Estimated by a model fitted to DFT

Fm-3m ZrB12(100)/Fm-3m Cu(111) was studied in ML-predicted r2SCAN+rVV10, where its work of separation equals 3 J m-2.
Within ML-predicted r2SCAN+rVV10, Fm-3m LaBi(100)/Fm-3m LaS(100) is found to have a work of separation of 0.8 J m-2.
Fm-3m Al(111)/Fm-3m Rh(110) was studied in ML-predicted r2SCAN+rVV10, where its work of separation equals 5.4 J m-2.
Pm-3m ZrRh3(100) on Ibam SiSe2(010) was studied in ML-predicted r2SCAN+rVV10 (remark: this method failed a lab check: work of separation), where its work of separation equals 2.5 J m-2.
Within ML-predicted r2SCAN+rVV10, the InTaO4(010) (wolframite structure)–Cd(0001) interface (remark: this method failed a lab check: a work of adhesion's change between two substrates) is found to have a work of separation of 0.7 J m-2.
P3_121 Te(10-10)/Pmn2_1 Te2SO7(010) was studied in ML-predicted r2SCAN+rVV10, where its work of separation equals 0.2 J m-2.
Fm-3m Cu(100) on Pm-3n W(111) was studied in ML-predicted r2SCAN+rVV10, where its work of separation equals 4.3 J m-2.
the MoN(10−10) (δ-MoN structure)–Pt(001) interface was studied in ML-predicted r2SCAN+rVV10 (remark: this method has passed no lab check, and failed one on pairs that react), where its work of separation equals 3.4 J m-2.
Within ML-predicted r2SCAN+rVV10, I4/mcm V5Si3(110) on P63mc BeO(11-20) (remark: this method failed a lab check: work of separation) is found to have a work of separation of 1.5 J m-2.
Within ML-predicted r2SCAN+rVV10, Fm-3m PtSn2(111)/R-3m SrNiF6(11-20) (remark: this method failed a lab check: work of separation) is found to have a work of separation of 2.1 J m-2.
Within ML-predicted r2SCAN+rVV10, I4/mmm XeF2(101)/I-4 ZnGa2Te4(100) is found to have a work of separation of 0.1 J m-2.
Within ML-predicted r2SCAN+rVV10, Pm-3m TiRu(111) on P-3m1 SiTe2(01-11) is found to have a work of separation of 3.7 J m-2.
Pm-3m ZrRu(100) on Pnma Sb2Se3(100) was studied in ML-predicted r2SCAN+rVV10 (remark: this method failed a lab check: work of separation), where its work of separation equals 3.2 J m-2.
Within ML-predicted r2SCAN+rVV10, Pm-3m LuPd(110)/P4/mmm NbRu(101) is found to have a work of separation of 3.3 J m-2.
Within ML-predicted r2SCAN+rVV10, Cmcm YSi(111)/P6_3/mmc MoSe2(0001) (remark: this method failed a lab check: work of separation) is found to have a work of separation of 0.6 J m-2.
Fm-3m Au(100) on Fm-3m SrF2(110) was studied in ML-predicted r2SCAN+rVV10 (remark: this method failed a lab check: work of separation), where its work of separation equals 0.5 J m-2.
Within ML-predicted r2SCAN+rVV10, I4/mmm In(001)/Fd-3m Si(111) (remark: this method failed a lab check: work of separation) is found to have a work of separation of 1.8 J m-2.
Within ML-predicted r2SCAN+rVV10, Im-3m W(110)/Fd-3m Ge(111) (remark: this method failed a lab check: work of separation) is found to have a work of separation of 3.1 J m-2.
the Zr-terminated SrZrO3(010) (orthorhombic perovskite structure)–Zr(0001) interface was studied in ML-predicted r2SCAN+rVV10 (remark: this method failed a lab check: a work of adhesion's change between two substrates), where its work of separation equals 2.1 J m-2.
Within ML-predicted r2SCAN+rVV10, Pm-3m AuZn(100) on P-3m1 Mg3Sb2(0001) (remark: this method failed a lab check: work of separation) is found to have a work of separation of 1.5 J m-2.
Within ML-predicted r2SCAN+rVV10, Cmcm CaPtO3(110) on C2/m In2Ge2O7(010) is found to have a work of separation of 1.6 J m-2.
the TiN(001) (rock salt structure)–Hf(0001) interface was studied in ML-predicted r2SCAN+rVV10 (remark: this method has passed no lab check, and failed one on pairs that react), where its work of separation equals 3.2 J m-2.
Within ML-predicted r2SCAN+rVV10, Fddd Ag2SeO4(001) on P63/mmc ScAl3C3(0001) is found to have a work of separation of 2.5 J m-2.
P3_121 BiPO4(10-10)/I4_1/amd CaCrO4(100) was studied in ML-predicted r2SCAN+rVV10, where its work of separation equals 0.9 J m-2.
Pm-3m FeNi3(100)/F-43m ZnS(100) was studied in ML-predicted r2SCAN+rVV10 (remark: this method failed a lab check: work of separation), where its work of separation equals 2.5 J m-2.
the SiC(110) (zinc blende structure)–Rh(001) interface was studied in ML-predicted r2SCAN+rVV10 (remark: this method failed its lab check), where its work of separation equals 4.2 J m-2.
Within ML-predicted r2SCAN+rVV10, P6/mmm ThNi2(0001)/R-3m RbTmO2(10-14) (remark: this method failed a lab check: work of separation) is found to have a work of separation of 1.5 J m-2.
Within ML-predicted r2SCAN+rVV10, Fm-3m YH2(111)/Fm-3m Li2O(111) (remark: this method failed a lab check: work of separation) is found to have a work of separation of 0.3 J m-2.
Fd-3m YPt2(110) on R-3m Ti5Al2C3(0001) was studied in ML-predicted r2SCAN+rVV10, where its work of separation equals 4.3 J m-2.
Within ML-predicted r2SCAN+rVV10, P6/mmm YSi2(10-11)/P6_3/mmc Ti2AlC(0001) is found to have a work of separation of 3.5 J m-2.
I4/mcm Fe2B(001) on R-3m Ge4As2Te7(0001) was studied in ML-predicted r2SCAN+rVV10 (remark: this method failed a lab check: work of separation), where its work of separation equals 1.5 J m-2.
I4/mcm Mo2B(101)/P-4m2 HgCdTe2(100) [zincblende (110)] was studied in ML-predicted r2SCAN+rVV10 (remark: this method failed a lab check: work of separation), where its work of separation equals 2 J m-2.